Surrogate-model predictions

compound	method	work of interfacial separation [J m-2]
cubic vanadium nitride (100)/D0a Cu3Al(001) interface	ML-predicted r2SCAN+rVV10	1.6
cubic scandium monoselenide (100)/rhombohedral Pd20Te7(11-20) interface	ML-predicted r2SCAN+rVV10	1.9